Learned estimates of DFT results for known or invented materials:

Calculations on R-3m KLaO2(0001) on F-43m BeSe(110) with ML-r2SCAN+rVV10 yield an interface dipole potential step ΔV of -1.65 eV.